Within ML-r2SCAN meta-GGA, crystalline HfNbC2 on amorphous HfO2 (remark: a learned potential made the glass) is found to have an unrelaxed W_sep of 1.90 J/m².
MnW on top of a-HfSiO4, with 7 interfacial O atoms per nm² was studied in ML-r2SCAN meta-GGA (remark: a learned potential made the glass), where its unrelaxed W_sep equals 1.33 J/m².
Hf3Ca on top of a-HfO2, with 4.5 interfacial O atoms per nm² was studied in ML-r2SCAN meta-GGA (remark: a learned potential made the glass), where its unrelaxed W_sep equals 3.34 J/m².
NbY on top of a-Al2O3, with 7 interfacial O atoms per nm² was studied in ML-r2SCAN meta-GGA (remark: a learned potential made the glass), where its unrelaxed W_sep equals 2.81 J/m².
Os3Al on top of a-ZrO2 was studied in ML-r2SCAN meta-GGA (remark: a learned potential made the glass), where its unrelaxed W_sep equals 2.68 J/m².
Within ML-r2SCAN meta-GGA, Ba3Ir on top of a-Al2O3, with 2 interfacial O atoms per nm² (remark: a learned potential made the glass) is found to have an unrelaxed W_sep of 2.16 J/m².
crystalline Tc on amorphous ZrO2 was studied in ML-r2SCAN meta-GGA (remark: a learned potential made the glass), where its unrelaxed W_sep equals 2.41 J/m².
Within ML-r2SCAN meta-GGA, crystalline CdNb on top of a-HfO2, with 4.5 interfacial O atoms per nm² (remark: a learned potential made the glass) is found to have an unrelaxed W_sep of 2.92 J/m².
Within ML-r2SCAN meta-GGA, Co3Lu on top of a-Al2O3 (remark: a learned potential made the glass) is found to have an unrelaxed W_sep of 2.74 J/m².
CuSi on top of a-HfO2 was studied in ML-r2SCAN meta-GGA (remark: a learned potential made the glass), where its unrelaxed W_sep equals 1.53 J/m².
Within ML-r2SCAN meta-GGA, Tl3Ir on top of a-HfO2 (remark: a learned potential made the glass) is found to have an unrelaxed W_sep of 0.35 J/m².
Within ML-r2SCAN meta-GGA, Mn on top of a-ZrO2, with 4.5 interfacial O atoms per nm² (remark: a learned potential made the glass) is found to have an unrelaxed W_sep of 3.05 J/m².
Bi3Co on top of a-Al2O3 was studied in ML-r2SCAN meta-GGA (remark: a learned potential made the glass), where its unrelaxed W_sep equals 0.17 J/m².
crystalline Zr3WC4 on amorphous HfSiO4 was studied in ML-r2SCAN meta-GGA (remark: a learned potential made the glass), where its unrelaxed W_sep equals 1.25 J/m².
Pt3Os on top of a-HfO2 was studied in ML-r2SCAN meta-GGA (remark: a learned potential made the glass), where its unrelaxed W_sep equals 1.60 J/m².
TlRh on top of a-HfO2 was studied in ML-r2SCAN meta-GGA (remark: a learned potential made the glass), where its unrelaxed W_sep equals 0.35 J/m².
Within ML-r2SCAN meta-GGA, largely disordered TiZr on top of a-HfO2 (remark: a learned potential made the glass) is found to have an unrelaxed W_sep of 4.25 J/m².
Within ML-r2SCAN meta-GGA, YZr on top of a-ZrO2 (remark: a learned potential made the glass) is found to have an unrelaxed W_sep of 4.28 J/m².
Bi3W on top of a-SiO2 was studied in ML-r2SCAN meta-GGA (remark: a learned potential made the glass), where its unrelaxed W_sep equals 0.04 J/m².
Within ML-r2SCAN meta-GGA, Ir3Mn on top of a-ZrO2 (remark: a learned potential made the glass) is found to have an unrelaxed W_sep of 2.07 J/m².
BiCa on amorphous SiO2 was studied in ML-r2SCAN meta-GGA (remark: a learned potential made the glass), where its unrelaxed W_sep equals 1.22 J/m².
NbIr on top of a-HfO2 was studied in ML-r2SCAN meta-GGA (remark: a learned potential made the glass), where its unrelaxed W_sep equals 3.29 J/m².
Bi3Tl on amorphous Al2O3 was studied in ML-r2SCAN meta-GGA (remark: a learned potential made the glass), where its unrelaxed W_sep equals 0.26 J/m².
Within ML-r2SCAN meta-GGA, crystalline HfTl on top of a-Al2O3 (remark: a learned potential made the glass) is found to have an unrelaxed W_sep of 2.05 J/m².